Rb2PrBr5 (space group Pnma, No. 62) by ML-r2SCAN+rVV10 → CBM effective mass 2.65 m₀
Sr3(PO4)2 (space group P21/c, No. 14) by ML-r2SCAN → CBM effective mass 0.49 m₀